Wherever a method is named below, the value is a machine-learned estimate of what it would give, not a calculation or measurement. Some random noise has been added.

Density functional theory with ML-r2SCAN+rVV10 puts the interfacial work of separation for the In(101)/aluminium diboride-structured ScB2(10-11) interface with 2/3 ML of C (remark: this method has passed no lab check, and failed one on pairs that react) at about 1.32 J/m2.
Property: binding energy (neutral pair from neutral constituents, positive = bound); system: the C-Mo pair (C_i–Mo_i) in Ge; ML-HSE06 hybrid DFT value: 1.91 eV.
As for ML WS2 with the Au-on-W substitution sitting right next to the V_W defect (remark: all defects neutral), the pairwise binding energy with ML-HSE06 hybrid DFT comes out at 1.1 eV.
For reference, the ML-r2SCAN meta-GGA dopant segregation energy (best interface site relative to the semiconductor interior, negative if the interface is preferred) for a-Si0.9Ge0.1O2 on Si(001) with a single Zn interstitial at the interface (remark: an idealized interface; a learned potential made the glass) is -3.64 eV.
ML-r2SCAN+rVV10 separation energy per unit area (after relaxation, impurity kept on the side that minimizes the energy) for the Ru(0001)/rock salt-structured ZrC(110) stack with H at 10.4 atoms per nm² between the layers (remark: this method has passed no lab check, and failed one on pairs that react): 2.7 J/m2.
With ML-HSE06 hybrid DFT, the binding energy (positive if they attract) (between neutral defects) for a defect pair of a Co atom occupying a Si lattice site and a Pt atom occupying a Si lattice site (Co_Si–Pt_Si) in 4H-SiC is 1.5 eV.
Our ML-r2SCAN meta-GGA estimate of the interfacial work of separation for Sb(0001) on anti-CdI2-structured Ta2C(01-11) with N impurities at 4.9e14 cm⁻² between them (remark: not checked against measurements) is about 0.6 J/m2.
For the solute segregation energy (energy with the dopant at its preferred interface site less that with it in the semiconductor) of Ti3Rh5 on Si(110) with the Al_Si substitutional defect at the interface (remark: an idealized interface), ML-r2SCAN meta-GGA yields -1.7 eV.
The ML-r2SCAN meta-GGA result for the interface segregation energy (lowest-energy interface site minus semiconductor bulk site) of Bi on a host lattice site at the Sb/Si(001) interface (remark: an idealized interface) is -1.1 eV.
Next is interstitial Cu at the interface that SiGe(110) forms with Fe3Si (remark: an idealized interface), where ML-r2SCAN meta-GGA puts the dopant segregation energy at about -2.44 eV.
Modelling H on O's site next to W on Ti's site in anatase TiO2 (I41/amd) with ML-HSE06 hybrid DFT, one finds that the binding energy of the complex (neutral pair from neutral constituents, positive if bound) is -0.6 eV.
The value we adopt for the ML-r2SCAN+rVV10 impurity-modified work of separation of the Cr(110)-on-CrB-structured YSi(111) interface carrying an amount of C equivalent to 0.56 ML (remark: this method has passed no lab check, and failed one on pairs that react) is about 2.88 J/m2.
According to ML-HSE06 hybrid DFT, the E_bind for neutral pair from neutral constituents (positive = bound) for Ag on Ge's site next to interstitial S in zinc-blende SiGe (F-43m, an ordered alloy) equals 1.30 eV.
For a system consisting of CuZn(110) in contact with fluorite-structured CoSi2(111) across an interface containing 2.0e14 atoms/cm² of O (remark: not checked against measurements), the ML-r2SCAN meta-GGA interfacial work of separation is 1.7 J/m2.
Using ML-HSE06 hybrid DFT, we find that the pairing energy for neutral pair from neutral constituents (> 0 is attractive) for the B–Nb complex (B_{Al}–Nb_{i}) in zinc-blende AlAs (F-43m, no. 216) is about 1.64 eV.
For a Sc–P defect pair (Sc_Si–P_Si) in zinc-blende SiGe (an ordered alloy), ML-HSE06 hybrid DFT gives the binding energy (positive if they attract) (between neutral defects) as about 1.6 eV.
If ML-r2SCAN+rVV10 is used for Ta(110) deposited over 0.56 ML of S on bixbyite-structured Sc2O3(110) (remark: this method failed a lab check: a work of adhesion's change between two substrates), the resulting relaxed separation energy per unit area is 0.7 J/m2.
